# A fitted model's guesses for real and hypothetical materials

## I4/mcm TlInSe2 (100)/P6_3/m Ba4Ta2O9 (10-12) interface
ML-r2SCAN+rVV10 with HSE06 band edges results
band offset VBM(TlInSe2) − VBM(Ba4Ta2O9): 1.7 eV

## R-3m MgB9N (10-11)/Fm-3m KF (100) interface
ML-r2SCAN+rVV10 with HSE06 band edges results
band offset VBM(MgB9N) − VBM(KF): 4.9 eV

## Pnma Sb2Se3(100) on I4/mmm SrO2(001)
ML-r2SCAN+rVV10 with HSE06 band edges results
band offset VBM(Sb2Se3) − VBM(SrO2): 0.7 eV

## Fm-3m SrTe (100)/F-43m ScNiBi (100) interface
ML-r2SCAN+rVV10 with HSE06 band edges results
band offset VBM(SrTe) − VBM(ScNiBi): -2.1 eV

## P63/mmc CuScO2(11-22) on I4/mmm OsAl2(101)
ML-r2SCAN+rVV10 with HSE06 band edges results
band offset VBM(CuScO2) − VBM(OsAl2): -2.0 eV

## P6_3/m Ca5P3O12F (11-20)/Immm Sr2PdO3 (001) interface
ML-r2SCAN+rVV10 with HSE06 band edges results
band offset VBM(Ca5P3O12F) − VBM(Sr2PdO3): -2.7 eV

## R-3m YOF (0001)/Cmce Ta3I7 (001) interface
ML-r2SCAN+rVV10 with HSE06 band edges results
band offset VBM(YOF) − VBM(Ta3I7): -1.6 eV

## Im-3 IrP3 (110)/Pm-3m SrTiO3 (110) interface
ML-r2SCAN+rVV10 with HSE06 band edges results
band offset VBM(IrP3) − VBM(SrTiO3): 3.4 eV

## I4/mmm Sr2TiO4 (001)/Fm-3m KCl (100) interface, coincidence cell 2
ML-r2SCAN+rVV10 with HSE06 band edges results
band offset VBM(Sr2TiO4) − VBM(KCl): 2.1 eV

## I4/mmm Ba3In2O6 (001)/I4_1/amd NbBO4 (110) interface
ML-r2SCAN+rVV10 with HSE06 band edges results
band offset VBM(Ba3In2O6) − VBM(NbBO4): 1.8 eV

## P6_3mc AlN (10-10)/P6_3/mmc WSe2 (0001) interface
ML-r2SCAN+rVV10 with HSE06 band edges results
band offset VBM(AlN) − VBM(WSe2): -1.5 eV

## I4/mmm Bi2O2Te(103) on Fd-3m Ge(100)
ML-r2SCAN+rVV10 with HSE06 band edges results
band offset VBM(Bi2O2Te) − VBM(Ge): -0.6 eV

## R-3c Al2O3 (0001)/P6_3/mmc BN (0001) interface
ML-r2SCAN+rVV10 with HSE06 band edges results
band offset VBM(Al2O3) − VBM(BN): -0.2 eV

## P6_3mc AlN (10-10)/P6_3/mmc YSF (0001) interface
ML-r2SCAN+rVV10 with HSE06 band edges results
band offset VBM(AlN) − VBM(YSF): -0.1 eV

## P6_3/m Si3N4 (0001)/Fm-3m BaS (100) interface
ML-r2SCAN+rVV10 with HSE06 band edges results
band offset VBM(Si3N4) − VBM(BaS): 0.6 eV

## P-3m1 Ba5Nb4O15 (0001)/R-3c Al2O3 (0001) interface
ML-r2SCAN+rVV10 with HSE06 band edges results
band offset VBM(Ba5Nb4O15) − VBM(Al2O3): -0.2 eV

## F-43m BP (100)/R-3m GeSb2Te4 (0001) interface
ML-r2SCAN+rVV10 with HSE06 band edges results
band offset VBM(BP) − VBM(GeSb2Te4): -0.6 eV

## Fm-3m RbF (100)/F-43m ZnS (111)A interface, coincidence cell 2
ML-r2SCAN+rVV10 with HSE06 band edges results
band offset VBM(RbF) − VBM(ZnS): -3.6 eV

## P4_2/mnm MnF2 (110)/Fd-3m Si (110) interface
ML-r2SCAN+rVV10 with HSE06 band edges results
band offset VBM(MnF2) − VBM(Si): -2.3 eV

## Pnma MoO3 (100)/R-3 Sm6WO12 (11-20) interface
ML-r2SCAN+rVV10 with HSE06 band edges results
remark: 4f levels left out
band offset VBM(MoO3) − VBM(Sm6WO12): -2.3 eV

## R3m BaTiO3 (11-20)/Fm-3m Mg2Si (110) interface
ML-r2SCAN+rVV10 with HSE06 band edges results
band offset VBM(BaTiO3) − VBM(Mg2Si): -3.5 eV

## R-3m Sr3P2O8 (01-12)/Pm-3m SrTiO3 (110) interface, coincidence cell 2
ML-r2SCAN+rVV10 with HSE06 band edges results
band offset VBM(Sr3P2O8) − VBM(SrTiO3): -0.6 eV

## Fm-3m BaS(100) on Fm-3m SrPo(100)
ML-r2SCAN+rVV10 with HSE06 band edges results
band offset VBM(BaS) − VBM(SrPo): -1.7 eV

## Fm-3m CaTe (100)/Fm-3m NiO (100) interface
ML-r2SCAN+rVV10 with HSE06 band edges results
band offset VBM(CaTe) − VBM(NiO): 1.3 eV

## P3_121 Se (10-10)/P6_3/mmc MoTe2 (0001) interface
ML-r2SCAN+rVV10 with HSE06 band edges results
band offset VBM(Se) − VBM(MoTe2): -0.2 eV

## Fm-3m CsH (100)/C2/m As2Te3 (001) interface
ML-r2SCAN+rVV10 with HSE06 band edges results
band offset VBM(CsH) − VBM(As2Te3): -0.1 eV

## R-3 CaPtF6(01-12) on Fm-3m CeO2(111)
ML-r2SCAN+rVV10 with HSE06 band edges results
band offset VBM(CaPtF6) − VBM(CeO2): -1.2 eV

## P4/nmm Bi2OS2 (001)/I4_1/a CaMoO4 (001) interface
ML-r2SCAN+rVV10 with HSE06 band edges results
band offset VBM(Bi2OS2) − VBM(CaMoO4): 2.9 eV

## Fm-3m NaCl(100) on R-3m NiCl2(0001)
ML-r2SCAN+rVV10 with HSE06 band edges results
band offset VBM(NaCl) − VBM(NiCl2): 0.6 eV

## R-3m RbSmS2 (10-14)/R-3m B (10-11) interface
ML-r2SCAN+rVV10 with HSE06 band edges results
remark: 4f levels left out
band offset VBM(RbSmS2) − VBM(B): -2.0 eV

## P4/nmm LaSF (001)/P-3m1 SrMg2N2 (0001) interface
ML-r2SCAN+rVV10 with HSE06 band edges results
band offset VBM(LaSF) − VBM(SrMg2N2): -2.1 eV

## R-3m NaErS2 (10-14)/C2/m As2Te3 (001) interface
ML-r2SCAN+rVV10 with HSE06 band edges results
remark: 4f levels left out
band offset VBM(NaErS2) − VBM(As2Te3): -1.1 eV